# Estimates from a network trained on simulations for real and hypothetical materials (not calculations)

Task: estimate the ML-r2SCAN+rVV10 with HSE06 band edges result for an Al monovacancy (VAl) in AlAsBa$_2$Si (P2$_1$/m) (remark: further charges may be stable).
Answer: donor level (0/+1) above E$_v$ 0.4 eV

Task: estimate the ML-r2SCAN with HSE06 band edges result for O vacancy in LaTaO4 (Pbca) (remark: further charges may be stable).
Answer: donor level (0/+1) above E$_v$ 4.2 eV

Task: estimate the ML-HSE06 result for interstitial Cl in Cs2NaErCl6 (Fm-3m) (remark: further charges may be stable; 4f levels left out).
Answer: donor level (0/+1) above E$_v$ 1.6 eV

Task: estimate the ML-DD-RSH-CAM result for Nb incorporated on the Ti sublattice (NbTi) in Ca$_2$O$_8$Ti$_3$ (C2/m) (remark: further charges may be stable).
Answer: donor level (0/+1) above E$_v$ 4.6 eV

Task: estimate the ML-r2SCAN+rVV10 with HSE06 band edges result for Al incorporated on the In sublattice (AlIn) in Ag$_2$In$_2$SSe$_3$ (C2) (remark: further charges may be stable).
Answer: donor level (0/+1) above E$_v$ 0.0 eV

Q: What does ML-DD-RSH-CAM give for O vacancy in C5H2N2O6U (C2/c) (remark: further charges may be stable)?
A: The donor level (0/+1) above E$_v$ is 3.7 eV.

Q: What does ML-HSE06 give for O incorporated on the Sb sublattice (OSb) in S$_6$SbSc$_2$Tl$_3$ (C2/m) (remark: further charges may be stable)?
A: The donor level (0/+1) above E$_v$ is 0.0 eV.

Task: estimate the ML-r2SCAN with HSE06 band edges result for interstitial O in Ca2ZrO4 (P21/c) (remark: further charges may be stable).
Answer: donor level (0/+1) above E$_v$ 0.9 eV

Task: estimate the ML-r2SCAN with HSE06 band edges result for Er on H's site in NaSbTe3O12·H2O (P1) (remark: further charges may be stable; 4f levels left out).
Answer: donor level (0/+1) above E$_v$ 1.8 eV

Q: What does ML-r2SCAN with HSE06 band edges give for a Mg monovacancy (v$_\text{Mg}$) in GaMg$_7$O$_{16}$V$_8$ (P-1) (remark: further charges may be stable)?
A: The donor level (0/+1) above E$_v$ is 0.3 eV.

Task: estimate the ML-r2SCAN with HSE06 band edges result for F incorporated on the O sublattice (FO) in Ba$_4$O$_{19}$Sb$_6$ (I23) (remark: further charges may be stable).
Answer: donor level (0/+1) above E$_v$ 2.7 eV

Task: estimate the ML-r2SCAN with HSE06 band edges result for C incorporated on the O sublattice (CO) in Cr$_3$O$_{12}$Sc$_2$ (Pbcn) (remark: further charges may be stable).
Answer: donor level (0/+1) above E$_v$ 3.1 eV

Q: What does ML-r2SCAN with HSE06 band edges give for a N monovacancy (VN) in BaMg$_2$N$_2$ (P-3m1) (remark: further charges may be stable)?
A: The donor level (0/+1) above E$_v$ is 2.2 eV.

Q: What does ML-r2SCAN with HSE06 band edges give for F incorporated on the O sublattice (FO) in ordered Zr$_{0.75}$Ti$_{0.25}$O$_2$ (I-42m) (remark: further charges may be stable)?
A: The donor level (0/+1) above E$_v$ is 4.2 eV.

Q: What does ML-HSE06 give for In incorporated on the Si sublattice (InSi) in Ag$_2$S$_3$SeSiSr (P1) (remark: further charges may be stable)?
A: The donor level (0/+1) above E$_v$ is 0.0 eV.

Q: What does ML-HSE06 give for Nb on Ti's site in Al4TiO8 (C2/m) (remark: further charges may be stable)?
A: The donor level (0/+1) above E$_v$ is 3.3 eV.

Q: What does ML-HSE06 give for W incorporated on the vanadium sublattice (W$_\text{V}$) in AlO$_9$V$_3$ (C2/c) (remark: further charges may be stable)?
A: The donor level (0/+1) above E$_v$ is 3.1 eV.

Q: What does ML-r2SCAN with HSE06 band edges give for O incorporated on the As sublattice (OAs) in As$_5$Co$_5$Ta$_4$ (I-4) (remark: further charges may be stable)?
A: The donor level (0/+1) above E$_v$ is 0.7 eV.

Task: estimate the ML-r2SCAN with HSE06 band edges result for U on H's site in C9H4Cl3IO (P-1) (remark: further charges may be stable).
Answer: donor level (0/+1) above E$_v$ 2.2 eV

Q: What does ML-HSE06 give for an In monovacancy (VIn) in Ag$_2$In$_2$S$_3$Se (C2) (remark: further charges may be stable)?
A: The donor level (0/+1) above E$_v$ is 0.5 eV.

Q: What does ML-r2SCAN with HSE06 band edges give for the Bi self-interstitial (Bi$_\text{i}$) in Bi$_2$Ca$_2$Mg (P2$_1$/c) (remark: further charges may be stable)?
A: The donor level (0/+1) above E$_v$ is 0.3 eV.

Q: What does ML-r2SCAN with HSE06 band edges give for Zn on O's site in Zn3Zr2O7 (Cmc21) (remark: further charges may be stable)?
A: The donor level (0/+1) above E$_v$ is 3.7 eV.

Q: What does ML-r2SCAN with HSE06 band edges give for Hf incorporated on the Lu sublattice (HfLu) in Lu$_2$O$_5$Zr (Cmcm) (remark: further charges may be stable)?
A: The donor level (0/+1) above E$_v$ is 5.1 eV.

Q: What does ML-r2SCAN with HSE06 band edges give for the As self-interstitial (As$_\text{i}$) in AsCaLi (P-62m) (remark: further charges may be stable)?
A: The donor level (0/+1) above E$_v$ is 0.4 eV.

Task: estimate the ML-r2SCAN with HSE06 band edges result for Cu incorporated on the Zn sublattice (CuZn) in H$_4$Rb$_2$Zn (Pnma) (remark: further charges may be stable).
Answer: donor level (0/+1) above E$_v$ 2.5 eV

Task: estimate the ML-HSE06 result for interstitial O in Mg2Si6HgO15 (C2/c) (remark: further charges may be stable).
Answer: donor level (0/+1) above E$_v$ 1.1 eV

Q: What does ML-HSE06 give for interstitial S in Zn3CdS4 (P-43m) (remark: further charges may be stable)?
A: The donor level (0/+1) above E$_v$ is 0.6 eV.

Q: What does ML-DD-RSH-CAM give for Sn incorporated on the In sublattice (SnIn) in Bi$_2$CaInO$_6$ (R3) (remark: further charges may be stable)?
A: The donor level (0/+1) above E$_v$ is 2.2 eV.

Task: estimate the ML-HSE06 result for Se on P's site in LiBeP (P4/nmm) (remark: further charges may be stable).
Answer: donor level (0/+1) above E$_v$ 1.8 eV

Task: estimate the ML-HSE06 result for I on Se's site in Ru4SeS7 (R-3) (remark: further charges may be stable).
Answer: donor level (0/+1) above E$_v$ 1.4 eV

Task: estimate the ML-r2SCAN with HSE06 band edges result for Pm incorporated on the Cu sublattice (PmCu) in Cu$_2$Ga$_2$S$_3$Te (C2) (remark: further charges may be stable; 4f levels left out).
Answer: donor level (0/+1) above E$_v$ 1.4 eV

Task: estimate the ML-HSE06 result for a Zn-on-Ga antisite (ZnGa) in Ga$_2$O$_6$TiZn (P1) (remark: further charges may be stable).
Answer: donor level (0/+1) above E$_v$ 0.4 eV